Machine-learning estimates, not calculations

| Crystal | Method | Remark | Work of separation (WoS) [J m⁻²] |
|---|---|---|---|
| monazite-structured lanthanum phosphate (001)/tungsten(110) interface | estimated r2SCAN+rVV10 | this method failed a lab check: a work of adhesion's change between two substrates | 1.1 |